crystal & symmetry & system & theory & remark & result \\
\hline
Si-Al-O-N glass (cation ratio Si:Al = 74:26, N/(N+O) = 0.34) & - & - & ML-r2SCAN+rVV10 & a learned potential made the glass & energy of formation -2.28 eV per atom \\
bilayer NbTe2Cl2 & - & - & ML-r2SCAN+rVV10 & this method failed a lab check & work of adhesion (Wad) 0.247 J m-2 \\
(11-20) Y3Ba2Al surface & P-3m1 & - & ML-r2SCAN+rVV10 & - & surface energy per unit area 0.70 J m-2 \\
zinc-blende ZnTe (110) grown on bcc Na (110) & - & - & ML-r2SCAN+rVV10 & this method failed a lab check & ideal work of separation (W_sep) 0.84 J m-2 \\
Zn2(TeS3)Br2 & Pccn & zinc diffusing interstitially, ion charge: 2, path: the easiest & ML-r2SCAN+rVV10 on a learned potential's paths & - & activation energy for migration 0.68 eV \\
ZnTaOx glass (Zn:Ta = 71:29) & - & - & ML-r2SCAN+rVV10 & a learned potential made the glass & mass density ρm 6.70 g/cc \\
Mn2O2N & C2/m & - & ML-PBEsol & - & ΔHf -1.11 eV per atom \\
C17H16O3S & P-1 & - & ML-r²SCAN & without LO-TO splitting & highest Γ-point phonon frequency 3154 cm⁻¹ \\
amorphous Ga0.6Y0.4O1.29N0.14 on monolayer WS2 & - & - & ML-r2SCAN with hybrid band edges & a learned potential made the glass; this method failed a lab check & barrier height for electrons going from WS2 to Ga0.6Y0.4O1.29N0.14 1.40 eV \\
MnIn2GeO6 & R3 & - & ML-r2SCAN+U & - & bulk elastic modulus 176 GPa \\
non-crystalline W–Co–Ge (43 at.% W, 42 at.% Co and 15 at.% Ge) & - & - & ML-r²SCAN & a learned potential made the glass & energy of formation 0.26 eV per atom \\
WB2 deposited on CdTe (001) & - & - & ML-r²SCAN & - & specific interface energy γi 1.81 J m-2 \\
Ti4V2Pd5B5 & P6_3/mmc & - & ML-r²SCAN & - & shear modulus of elasticity 97 GPa \\
NaTlZrF6 & P-31c & - & ML-HSE06 & - & high-frequency dielectric constant ε∞ 2.19 \\
(20-1) La4Rh9Ga24 surface & C2/m & - & ML-r²SCAN & - & work function Φ 3.92 eV \\
Y3Ga3Al2O12 & Ia-3d & - & ML-r²SCAN & - & shear modulus of elasticity 98 GPa \\
(21-31) Nb6CoSn2 surface & P-62m & - & ML-r²SCAN & - & work function Φ 4.09 eV \\
(21-1) ordered Sr0.75Ca0.25SiO3 surface & C2 & - & an ML model of the study of adsorption in HSE06 (starting from r2SCAN's structures) & - & hybrid-DFT (HSE06) adsorption energy for *Cl 0.23 eV \\
ordered Cs1.5Rb3.5GeBr5.5Cl1.5 & R3m & - & ML-r2SCAN+rVV10 & - & hole mass 4.4 m₀ \\
Nb2AlC deposited on In2AsP (001) & - & - & ML-r²SCAN & - & specific interface energy γi 0.19 J m-2 \\
hexagonal Hf (0001)/orthorhombic SrN6 (001) & - & - & ML-r2SCAN+rVV10 with HSE06 band edges & this method failed a lab check & electron barrier height 1.24 eV \\
Bi2S & C2/m & - & ML-r2SCAN+rVV10 & - & shear modulus of elasticity 13.7 GPa \\
HfMo2 deposited on InGaP2 (110) & - & - & ML-r2SCAN with HSE06 band edges & this method failed a lab check & electron barrier height 0.76 eV \\
LaGeNbSe5 & P1 & - & ML-r2SCAN+rVV10 & - & estimated energy band gap 0.05 eV \\
AlAs0.0625P0.0625Sb0.875–GaSb heterointerface grown on InP(001) & - & - & ML-HSE06 + spin-orbit coupling & this method failed a lab check & barrier height for electrons going from AlAs0.0625P0.0625Sb0.875 to GaSb 0.06 eV \\
(120) Zn3CoO4 surface & Pmn2_1 & - & ML-r²SCAN & - & ionization energy 5.08 eV \\
ScIn3 on Ge(110) & - & - & ML-r²SCAN & - & specific interface energy γi 0.47 J m-2 \\
NiPt2Al6 & I4/mmm & - & ML-r²SCAN & - & estimated energy band gap 0.00 eV \\
YCuOS & P222_1 & - & ML-HSE06 & - & estimated energy band gap 2.85 eV \\
Al2WO6 & P-31m & hydrogen at an interstitial site (H_i) & an ML model of the study of a defect (r2SCAN, against HSE06's band edges, with one trapped carrier's self-interaction removed) & further charges may be stable & defect formation energy at mid-gap under the most favorable growth conditions -0.08 eV \\
(010) NaInI4 surface & P2_1/c & - & ML-r2SCAN+rVV10 & - & surface energy per unit area 0.13 J m-2 \\
Sr2Nb2O7 & Cmcm & beryllium at an interstitial site (Be_i) & an ML model of the study of a defect (r2SCAN, against HSE06's band edges) & further charges may be stable & defect formation energy at mid-gap under the most favorable growth conditions -2.22 eV \\